These calculated values have been blurred a little, so none is exact

diamond, Be on C's site next to N on C's site by approximate HSE06 -> 0/-1 thermodynamic level (from VBM) 1.13 eV
diamond cubic Si (Fd-3m), S in place of one Si atom by approximate HSE06 -> energy of the +1/0 transition above the valence band top 1.61 eV
InGaZnO4 (P2/m), Hf-on-In substitution paired with the Ga monovacancy at nearest-neighbour distance, an ordered alloy by approximate HSE06 (remark: the host may rearrange around Hf_In–v_Ga(+1); Hf_In–v_Ga can rearrange into a lower defect) -> transition level above valence band (+1/-1) 1.36 eV
bulk hexagonal BN, one B atom in place of a host N atom adjacent to the Al-on-B substitution by approximate HSE06 -> ε(-1/-2) − E_V 4.58 eV
α-Al2O3, calcium replacing an aluminum atom paired with germanium on the aluminum site by approximate HSE06 (remark: some electrons of Ca_Al–Ge_Al(-3) may be the host's own) -> -2/-3 thermodynamic level (from VBM) 7.9 eV
HfO2 (Pca21), Ti substituting for Hf with the O vacancy as its nearest neighbour by approximate HSE06 -> transition level above valence band (+1/-1) 4.14 eV
zincite (ZnO), N on O's site next to S on O's site by approximate HSE06 (remark: N_O–S_O can rearrange into a lower defect) -> +2/+1 charge-state transition energy above the VBM 0.62 eV
w-AlN, Ga on Al's site next to Ge on Al's site by approximate HSE06 -> energy of the +1/-1 transition above the valence band top 5.14 eV
hexagonal GaN, calcium at a gallium site beside aluminum on the gallium site by approximate HSE06 -> transition level above valence band (+1/0) -0.03 eV
β-Si3N4, Mg substituting for Si by approximate HSE06 -> location of ε(-1/-2) above the valence band edge 0.91 eV
monoclinic ZrO2 (P21/c), La on Zr's site next to Nb on Zr's site by approximate HSE06 (remark: the host may rearrange around La_Zr–Nb_Zr(+2)) -> transition level above valence band (+2/+1) 0.35 eV
2H-WS2 (P63/mmc), complex of a single O atom replacing S and a vacant W site at nearest-neighbour separation by approximate HSE06 -> 0/-1 ionization level above the VBM -0.24 eV
rock-salt MgO, nearest-neighbor pair of the magnesium vacancy and boron substituting for magnesium by approximate HSE06 -> (+2/+1) level measured from the valence band maximum 0.36 eV
litharge-type SnO, nearest-neighbor pair of a vacant O site and F at an O site by approximate HSE06 -> location of ε(+3/+1) above the valence band edge 0.94 eV
zinc-blende ZnTe, vacancy on the Te site by approximate HSE06 (remark: v_Te can rearrange into a lower defect) -> +2/0 level relative to the VBM 0.7 eV
rutile SnO2 (P42/mnm), In on Sn's site next to Nb on Sn's site by approximate HSE06 -> +1/0 thermodynamic level (from VBM) 0.36 eV
Hf0.5Zr0.5O2 in hafnia's polar orthorhombic form, with Hf and Zr in alternate (001) planes, C substituting for O in the first coordination shell of Sc occupying one Hf site by approximate HSE06 (remark: the host may rearrange around C_O–Sc_Hf(+3)) -> ε(+3/+2) referenced to the valence band edge 2.85 eV
zinc-blende GaP (F-43m), Cd on Ga's site next to a vacancy of Ga by approximate HSE06 (remark: Cd_Ga–v_Ga can rearrange into a lower defect) -> -2/-3 thermodynamic level (from VBM) 1.54 eV
α-quartz SiO2 (P3221), C_Si-F_i pair by approximate HSE06 (remark: C_Si–F_i(0) can rearrange into a lower defect; C_Si–F_i can rearrange into a lower defect) -> location of ε(0/-2) above the valence band edge 5.52 eV
alpha-BeO, complex of F replacing an O atom and a H interstitial by approximate HSE06 -> +2/0 charge-state transition energy above the VBM 4.21 eV
rutile TiO2 (P42/mnm), vacancy left by a missing O atom as a nearest neighbour of an empty O lattice site by approximate HSE06 (remark: sensitive to the host's soft mode; v_O–v_O(+4) may not be converged) -> thermodynamic +4/0 level above the valence band 2.92 eV
2H-MoS2 (P63/mmc), substitutional F on the S sublattice next to Se in place of one S atom by approximate HSE06 (remark: F_S–Se_S(0) has its parts in two layers; F_S–Se_S(-1) has its parts in two layers) -> thermodynamic 0/-1 level above the valence band 1.89 eV
beta-Ga2O3 (C2/m), one Mg atom in place of a host Ga atom next to a vacancy on the Ga sublattice by approximate HSE06 (remark: Mg_Ga–v_Ga(+2) can rearrange into a lower defect; the host may rearrange around Mg_Ga–v_Ga(+2); Mg_Ga–v_Ga(+1) can rearrange into a lower defect; the host may rearrange around Mg_Ga–v_Ga(+1); Mg_Ga–v_Ga can rearrange into a lower defect) -> ε(+2/+1) − E_V 0.91 eV
hafnon, HfSiO4, nearest-neighbor pair of an O vacancy and a vacancy on the O site by approximate HSE06 -> +1/0 charge-state transition energy above the VBM 3.92 eV